Machine-learning estimates, not calculations

- rhombohedral LiTaO3, N interstitial [-1]: ML-estimated HSE06 hopping barrier for long-range diffusion 1.01 eV
- beta-Ga2O3 (C2/m), Ti_Ga-Ga_i complex: surrogate HSE06 fixed-charge binding energy for Ti_Ga(0) + Ga_i(+1) → Ti_Ga–Ga_i(+1) 0.29 eV
- HfZrO4 (Pc), manganese migration by the interstitial mechanism, ordered ferroelectric, charge 0: surrogate r2SCAN migration barrier 1.66 eV
- bulk 2H-MoS2, Y atom occupying a Mo site beside C in place of one Mo atom: surrogate HSE06 binding energy with pair and constituents neutral 1.13 eV
- bulk 2H-WS2, Al replacing a W atom paired with N substituting for S: ML-predicted HSE06 pair binding energy at total charge -2 -0.24 eV
- α-quartz SiO2, substitutional C on the O site in the first coordination shell of Ag on the Si sublattice: ML-predicted HSE06 binding energy associated with Ag_Si(-3) + C_O(0) → Ag_Si–C_O(-3) 0.55 eV
- C-type Sc2O3, F_O-Hf_Sc complex: surrogate HSE06 binding energy of the complex formed via F_O(+1) + Hf_Sc(-1) → F_O–Hf_Sc(0) 0.59 eV
- InGaZnO4 (P2/m), Al on In's site next to Ca on Ga's site, an ordered alloy: surrogate HSE06 complex binding energy for total charge -1 0.17 eV
- sphalerite (ZnS), K in an interstitial position paired with vanadium in an interstitial position: ML-HSE06 (remark: shallow levels aren't counted) (+/0) thermodynamic transition level above the valence band edge 2.64 eV
- bulk hexagonal BN, Li on B's site next to interstitial F: ML-predicted HSE06 (remark: shallow levels aren't counted) E_C − ε(-1/-2) 1.87 eV
- m-HfO2, P_Hf-H_i pair: ML-estimated HSE06 (remark: shallow levels aren't counted) transition level above valence band (-2/-4) 5.31 eV
- wurtzite ZnO (P63mc), Lu_Zn-Cu_i complex: ML-estimated HSE06 (remark: shallow levels aren't counted) transition level below conduction band (+3/+2) 2.19 eV
- cubic GaAs, 1NN complex of one Zr atom in place of a host Ga atom with Sn occupying one Ga site: ML-estimated HSE06 (remark: shallow levels aren't counted) +2/0 ionization level above the VBM 1.34 eV
- θ-Al2O3, V_Al vacancy paired with the Al vacancy: ML-HSE06 binding energy for all-neutral constituents 1.12 eV
- YF3 (Pnma), interstitial Sb diffusion, orthorhombic, charge +5: estimated r2SCAN migration energy 2.38 eV
- diamond cubic Si (Fd-3m), Te on Si's site next to interstitial Mn: estimated HSE06 (remark: shallow levels aren't counted) energy of the +1/0 transition above the valence band top 1.13 eV
- 2H-AlN, Cd occupying one Al site with the Ge-on-Al substitution as its nearest neighbour: ML-predicted HSE06 binding energy of the pair in charge state 0 0.59 eV
- HfSiO4 (I41/amd), Mg at a site normally held by Hf adjacent to substitutional B on the Hf site: surrogate HSE06 (remark: shallow levels aren't counted) ε(-3/-4) referenced to the valence band edge 7.05 eV
- bixbyite In2O3, Ta on the In sublattice as a nearest neighbour of an empty In lattice site: surrogate HSE06 binding energy at E_F = the host's own trapped hole's level -0.22 eV
- hexagonal La2O3, sodium at a lanthanum site beside a Fe_La substitution: ML-estimated HSE06 fixed-charge binding energy for Fe_La(-1) + Na_La(-2) → Fe_La–Na_La(-3) -0.06 eV
- C (Fd-3m), Fe migration by the interstitial mechanism, diamond-cubic, charge +1: ML-predicted r2SCAN energy barrier for diffusion (excluding formation) 1.21 eV
- 4H-SiC, single N interstitial directly beside Sc substituting for Si: surrogate HSE06 complex binding energy, Sc_Si(-1) + N_i(0) → Sc_Si–N_i(-1) 0.58 eV
- CuAu-I ordered InGaAs2, S on As's site next to interstitial Na, an ordered alloy: ML-estimated HSE06 E_B (neutral) -0.23 eV
- quartz-type GeO2, substitutional I on the O sublattice diffusing with a O vacancy in the +3 charge state: ML-estimated r2SCAN diffusion barrier 2.88 eV
- Si2N2O (Cmc21), nearest-neighbour configuration of an interstitial Cl atom and the Mg-on-Si substitution: ML-predicted HSE06 reaction energy gain for Mg_Si(0) + Cl_i(+1) → Mg_Si–Cl_i(+1) 1.63 eV
- monoclinic ZrO2, Sr_Zr substitutional defect adjacent to an interstitial Cl atom: estimated HSE06 reaction energy gain for Sr_Zr(0) + Cl_i(+1) → Sr_Zr–Cl_i(+1) 1.08 eV
- zinc-blende CdTe, Ag_Cd-Ge_Cd complex: ML-predicted HSE06 binding energy (positive if they attract) (between neutral defects) 0.82 eV
- ZnSe (F-43m), Cr(i)^+3, zinc-blende: ML-predicted r2SCAN diffusion barrier 1.18 eV
- wurtzite GaN, Li on the Ga sublattice paired with substitutional Zr on the Ga site at nearest-neighbour distance: surrogate HSE06 energy gain upon Li_Ga(-1) + Zr_Ga(+1) → Li_Ga–Zr_Ga(0) 0.74 eV
- zinc-blende GaSb, interstitial N atom directly beside Ti on the Ga sublattice: estimated HSE06 charge-conserving binding energy for Ti_Ga(+1) + N_i(-1) → Ti_Ga–N_i(0) 0.71 eV
- MgO (Fm-3m), Sb occupying one Mg site with the Fe interstitial as its nearest neighbour: ML-predicted HSE06 (remark: shallow levels aren't counted) E(+3/+2) − E_VBM 2.53 eV
- rutile stannic oxide (No. 136), interstitial vanadium diffusion, +5 charge state: estimated r²SCAN migration barrier 0.61 eV